Estimates for ideal, clean interfaces

| crystal | functional | work of separation W_sep [J/m2] |
|---|---|---|
| film of tetragonal LaOBr (001) on tetragonal CuGaTe2 (110) | surrogate r2SCAN+rVV10 | 0.21 |